Machine-learning estimates, not calculations

When B2 NdHg(110) on top of monoclinic TaON(100) is calculated with ML-predicted r2SCAN+rVV10 (remark: this method failed a lab check: work of separation), the ideal work of separation is 1.8 J m⁻².
We ran ML-predicted r2SCAN+rVV10 on cubic InSb(100) on top of half-Heusler YPtSb(100) and found that its ideal work of separation is 1.4 J m⁻².
We ran ML-predicted r2SCAN+rVV10 on P-3m1 MgBr2(0001) on Fm-3m Cs2SnCl6(111) and found that its ideal work of separation is 0.2 J m⁻².
We ran ML-predicted r2SCAN+rVV10 on orthorhombic Cu2SnTe3(101) on top of cubic AlP(111)A (remark: this method failed a lab check: work of separation) and found that its ideal work of separation is 1.2 J m⁻².
When tetragonal W2B(001) on top of cubic Mg2Si(111) is calculated with ML-predicted r2SCAN+rVV10 (remark: this method failed a lab check: work of separation), the ideal work of separation is 2.5 J m⁻².
When P6/mmm ZrB2(11-20) on Pm-3m LaCd(110) is calculated with ML-predicted r2SCAN+rVV10, the ideal work of separation is 2.8 J m⁻².
We ran ML-predicted r2SCAN+rVV10 on Pnma Co2Si(100) on Fm-3m LaSb(100) and found that its ideal work of separation is 2.6 J m⁻².
When I4/mmm In(001) on Fm-3m NaF(100) is calculated with ML-predicted r2SCAN+rVV10 (remark: this method failed a lab check: work of separation), the ideal work of separation is 0.3 J m⁻².
We ran ML-predicted r2SCAN+rVV10 on the NiAl(110)/TiSi-terminated Ti5Si3(0001) (Mn5Si3 structure) interface (remark: this method has passed no lab check, and failed one on pairs that react) and found that its ideal work of separation is 2.8 J m⁻².
We ran ML-predicted r2SCAN+rVV10 on the Hf(0001)/B-terminated HfB2(0001) (aluminium diboride structure) interface (remark: this method has passed no lab check, and failed one on pairs that react) and found that its ideal work of separation is 7.7 J m⁻².
We ran ML-predicted r2SCAN+rVV10 on trigonal MgI2(0001) on top of cubic AgBr(111) and found that its ideal work of separation is 0.3 J m⁻².
We ran ML-predicted r2SCAN+rVV10 on the Rh(111)/SrMoO4(001) (scheelite structure) interface (remark: this method failed a lab check: a work of adhesion's change between two substrates) and found that its ideal work of separation is 0.9 J m⁻².
We ran ML-predicted r2SCAN+rVV10 on tetragonal WSi2(001) on top of hexagonal Zr5Ge3(10-10) and found that its ideal work of separation is 4.2 J m⁻².
We ran ML-predicted r2SCAN+rVV10 on Pnnm OsAs2(010) on R-3c LaAlO3(10-14) and found that its ideal work of separation is 1 J m⁻².
When hexagonal NiSb(0001) on top of cubic ZnS(111)A is calculated with ML-predicted r2SCAN+rVV10 (remark: this method failed a lab check: work of separation), the ideal work of separation is 2.1 J m⁻².
When Cmm2 V2MoO8(010) on F-43m BeTe(110) is calculated with ML-predicted r2SCAN+rVV10, the ideal work of separation is 1.2 J m⁻².
When hexagonal ScB2(11-20) on top of orthorhombic PdGe(101) is calculated with ML-predicted r2SCAN+rVV10, the ideal work of separation is 3.1 J m⁻².
When bct In(110) on top of trigonal SiO2(10-11) is calculated with ML-predicted r2SCAN+rVV10 (remark: this method failed a lab check: work of separation), the ideal work of separation is 1.5 J m⁻².
We ran ML-predicted r2SCAN+rVV10 on cubic ZrRu(100) on top of cubic LaRu2(111) and found that its ideal work of separation is 3.2 J m⁻².
We ran ML-predicted r2SCAN+rVV10 on the Na(110)/CaTiO3(100) (orthorhombic perovskite structure) interface (remark: this method failed a lab check: a work of adhesion's change between two substrates) and found that its ideal work of separation is 0.8 J m⁻².
We ran ML-predicted r2SCAN+rVV10 on the Sr(001)/Ti-terminated Ti2SnC(0001) (211 MAX structure) interface (remark: this method has passed no lab check, and failed one on pairs that react) and found that its ideal work of separation is 1.6 J m⁻².
When tetragonal Y2BiO2(103) on top of rhombohedral Sr2NI(10-14) is calculated with ML-predicted r2SCAN+rVV10 (remark: this method failed a lab check: work of separation), the ideal work of separation is 1.1 J m⁻².
When the CoAl(110)/C(110) (diamond structure) interface is calculated with ML-predicted r2SCAN+rVV10 (remark: this method failed its lab check), the ideal work of separation is 4.7 J m⁻².
When orthorhombic HfSi2(010) on top of inverse perovskite Ti3AlN(100) is calculated with ML-predicted r2SCAN+rVV10, the ideal work of separation is 3.5 J m⁻².
We ran ML-predicted r2SCAN+rVV10 on the Os(0001)/BeAl2O4(100) (olivine structure) interface (remark: this method failed a lab check: a work of adhesion's change between two substrates) and found that its ideal work of separation is 1.6 J m⁻².
When rhombohedral Sb(0001) on top of rhombohedral RbHoSe2(0001) is calculated with ML-predicted r2SCAN+rVV10 (remark: this method failed a lab check: work of separation), the ideal work of separation is 0.2 J m⁻².
We ran ML-predicted r2SCAN+rVV10 on cubic LaCd(100) on top of orthorhombic perovskite SrNbO3(010) and found that its ideal work of separation is 3.1 J m⁻².
We ran ML-predicted r2SCAN+rVV10 on monoclinic Ni3Sn4(001) on top of tetragonal HgCdTe2(100) [zincblende (110)] (remark: this method failed a lab check: work of separation) and found that its ideal work of separation is 0.9 J m⁻².
When P-62m TaN(10-10) on P42/mnm MoO2(001) is calculated with ML-predicted r2SCAN+rVV10, the ideal work of separation is 3.1 J m⁻².
We ran ML-predicted r2SCAN+rVV10 on hexagonal NbN(10-11) on top of tetragonal Th2N2Te(102) (remark: this method failed a lab check: work of separation) and found that its ideal work of separation is 1.7 J m⁻².
We ran ML-predicted r2SCAN+rVV10 on hexagonal Ti(0001) on top of rhombohedral Ni3S2(01-12) and found that its ideal work of separation is 4 J m⁻².
We ran ML-predicted r2SCAN+rVV10 on α-Ti3AlC2(0001) on top of orthorhombic MoP2(010) and found that its ideal work of separation is 3.5 J m⁻².